Machine-learning estimates for real and hypothetical materials (not calculations)

With ML-HSE06, we obtain for rhombohedral Cs1 F6 Tl2 Y1 [No. 148] a predicted band gap of 5.60 eV.